Surrogate-model predictions

We ran ML-predicted DFT-HSE06 on the phosphorus-nitrogen pair (P_C–N_Si) in 4H-SiC and found that its Eb (positive = bound) for Fermi energy at the conduction band edge is 2.16 eV.

We ran surrogate DFT-HSE06 on the copper-nitrogen pair (Cu_i–N_Si) in diamond cubic Si and found that its Eb (positive = bound) for neutral defects is 1.62 eV.